Estimates for ideal, clean interfaces

interface between Mo (110) and PtCoO2 (11−20) (delafossite structure) by ML-estimated r2SCAN+rVV10 (remark: this method has passed no lab check, and failed one on pairs that react) -> W_sep 3.88 J/m2
cubic LuRh2 (110)/delafossite PtCoO2 (0001) by ML-estimated r2SCAN+rVV10 -> W_sep 5.41 J/m2
Fm-3m ThP(100) on Fm-3m Al(100) by ML-estimated r2SCAN+rVV10 -> W_sep 1.41 J/m2
P-3m1 Sc2C(0001) on F-43m CuBr(110) by ML-estimated r2SCAN+rVV10 (remark: this method failed a lab check: work of separation) -> W_sep 2.17 J/m2
interface between CoAl (110) and Pd-terminated PdCoO2 (0001) (delafossite structure) by ML-estimated r2SCAN+rVV10 (remark: this method has passed no lab check, and failed one on pairs that react) -> W_sep 5.02 J/m2
tetragonal Ta5Si3 (211)/rhombohedral BiI3 (0001) by ML-estimated r2SCAN+rVV10 (remark: this method failed a lab check: work of separation) -> W_sep 0.84 J/m2
orthorhombic SnS (100)/chalcopyrite CuAlTe2 (110) by ML-estimated r2SCAN+rVV10 -> W_sep 0.27 J/m2
orthorhombic TiP2S6 (100)/cubic BaO (100) by ML-estimated r2SCAN+rVV10 -> W_sep 0.32 J/m2
Pm-3m ScPd3(100) on Fm-3m GdSb(100) by ML-estimated r2SCAN+rVV10 -> W_sep 2.66 J/m2
tetragonal SnF4 (001)/tetragonal CdGeAs2 (100) by ML-estimated r2SCAN+rVV10 -> W_sep 0.54 J/m2
monoclinic NbAs2 (20-1)/orthorhombic RuSb2 (101) by ML-estimated r2SCAN+rVV10 (remark: this method failed a lab check: work of separation) -> W_sep 1.82 J/m2
ferroelectric orthorhombic HfO2 (100)/orthorhombic MgSiN2 (010) by ML-estimated r2SCAN+rVV10 -> W_sep 3.02 J/m2
hexagonal Hf5Ge3 (10-10)/hexagonal Mg (10-10) by ML-estimated r2SCAN+rVV10 -> W_sep 2.44 J/m2
interface between Al3Sc (111) and ZrO2 (001) (tetragonal zirconia structure) by ML-estimated r2SCAN+rVV10 (remark: this method failed a lab check: a work of adhesion's change between two substrates) -> W_sep 1.31 J/m2
fcc Al (111)/trigonal Li2ZrF6 (20-21) by ML-estimated r2SCAN+rVV10 (remark: this method failed a lab check: work of separation) -> W_sep 0.19 J/m2
orthorhombic Ag3Sn (001)/trigonal MgI2 (0001) by ML-estimated r2SCAN+rVV10 (remark: this method failed a lab check: work of separation) -> W_sep 0.25 J/m2
cubic Ti2C (100)/cubic NdSe (100) by ML-estimated r2SCAN+rVV10 -> W_sep 1.9 J/m2
Pnma Pt2Ge3(100) on I-42d AgAlTe2(101) by ML-estimated r2SCAN+rVV10 (remark: this method failed a lab check: work of separation) -> W_sep 1.25 J/m2
bcc K (110)/TiSi2 (001) [Cmcm] by ML-estimated r2SCAN+rVV10 -> W_sep 0.8 J/m2
tetragonal PdHg (101)/tetragonal TiGa3 (112) by ML-estimated r2SCAN+rVV10 -> W_sep 2.14 J/m2
Pmc21 AlInN2(110) [wurtzite (10-10)] on Cmcm KCuO2(010) by ML-estimated r2SCAN+rVV10 -> W_sep 0.52 J/m2
tetragonal Mo5Ge3 (100)/SiO2 (001) [P4_12_12] by ML-estimated r2SCAN+rVV10 (remark: this method failed a lab check: work of separation) -> W_sep 1.96 J/m2
P63/mcm Nb5N6(0001) on Fm-3m Cu(100) by ML-estimated r2SCAN+rVV10 -> W_sep 2.2 J/m2
tetragonal TaO2 (101)/monoclinic Sb2AsS2 (20-1) by ML-estimated r2SCAN+rVV10 (remark: this method failed a lab check: work of separation) -> W_sep 0.69 J/m2